Estimates for ideal, clean interfaces

surrogate r2SCAN+rVV10 run on tetragonal MoO2 (100) on an orthorhombic BeSiN2 (100) substrate (remark: this method failed a lab check: work of separation) finished: work of separation = 2.13 J/m²
surrogate r2SCAN+rVV10 run on P4/nmm Ba2OTe(001) on Pa-3 MgTe2(100) finished: work of separation = 0.37 J/m²